Machine-learning estimates, not calculations

Task: estimate the ML-predicted HSE06 result for C on Si's site next to Ti on Si's site in 4H-SiC (space group P63mc).
Answer: complex binding energy (Fermi level in the middle of the gap, positive = bound) 0.07 eV

Task: estimate the ML-predicted HSE06 result for interstitial Co next to interstitial Li in 2H-MoS2 (space group P63/mmc).
Answer: complex binding energy (Coᵢ (q = 0) + Liᵢ (q = +1) + e⁻ ⇌ (Coᵢ-Liᵢ) (q = 0), positive = bound) 0.07 eV

Q: What does ML-estimated HSE06 give for a La–Ga defect pair (La_Ca–Ga_Ca) in α-CaF₂?
A: The complex binding energy (Ga_Ca (q = -1) + La_Ca (q = 0) ⇌ (Ga_Ca-La_Ca) (q = -1), positive = bound) is 0.89 eV.

Q: What does ML-predicted HSE06 give for a Li–F defect pair (Liᵢ–F_N) in GaN (gallium nitride) (remark: shallow levels aren't counted)?
A: The transition level ε(+3/+1) measured down from the CBM is 1.24 eV.